We used a machine-learned model to estimate what the named method would give for every value below; these are not calculations or measurements. Some random noise has been added.

For the interfacial work of separation (both surfaces relaxed, impurity retained by the one that binds it more strongly) for the interface between Ba(110) and Ta2C(01-11) (anti-CdI2 structure) containing an amount of Al equivalent to 1.75 ML (remark: this method has passed no lab check, and failed one on pairs that react), the ML-predicted r2SCAN+rVV10 value is 1.93 J/m².
Our ML-predicted r2SCAN estimate of the relaxed work of separation (cost per unit area of detaching the film, with the impurity on the more favourable face) for NiAl(110) bonded to Y-ended YB2(0001) (aluminium diboride structure) with an amount of B equivalent to 0.50 ML in between (remark: not checked against measurements) is 2.52 J/m2.
As for Pb(001) on β-YF3-type YF3(001) with 2.3e14 Al atoms per square centimetre between them (remark: not checked against measurements), the work of separation after relaxation with ML-predicted r2SCAN comes out at about 0.3 J/m².
Checked the ML-predicted r2SCAN+rVV10 relaxed work of separation (impurity left on the energetically preferred surface) for a film of Sn(100) on FeB-type TiSi(210) with S at 1/4 monolayer coverage at the interface (remark: this method has passed no lab check, and failed one on pairs that react) and got 0.77 J/m2.
The entry for ZrC(001) (rock salt structure) coated with In(101), with 11.8 Cl atoms per square nanometre at the boundary (remark: this method has passed no lab check, and failed one on pairs that react) records the ML-predicted r2SCAN+rVV10 relaxed film-substrate work of separation as 0.7 J/m².
Modelling the Tl(0001)/KBr(001) (rock salt structure) interface after the addition of 8.6 Mg atoms per square nanometre (remark: not checked against measurements) with ML-predicted r2SCAN, one finds that the relaxed interfacial work of separation is 0.3 J/m².
Density functional theory with ML-predicted r2SCAN+rVV10 puts the work of separation after relaxation for an overlayer of K(110) on anti-CdI2-type Ta2C(01-11) with 9.0 atoms of H per square nanometre at the buried interface (remark: this method has passed no lab check, and failed one on pairs that react) at 1.2 J/m².
Note that the ML-predicted r2SCAN+rVV10 relaxed separation work for W(110) on NbO(110) (niobium monoxide structure) with 8.0 atoms of N per square nanometre between them (remark: this method has passed no lab check, and failed one on pairs that react) is 3.6 J/m².
[ML-predicted r2SCAN] The relaxed work of separation for the RuAl(110)-on-ZrO2(111) (baddeleyite structure) interface carrying 10.1 Si atoms per square nanometre (remark: not checked against measurements) is about 1.14 J/m2.
We consider the Pb(001)-on-molybdenum disilicide-type WSi2(110) interface carrying H at an areal density of 5.0 nm^-2 (remark: this method has passed no lab check, and failed one on pairs that react), for which the ML-predicted r2SCAN+rVV10 relaxed separation energy per unit area is 1.02 J/m2.
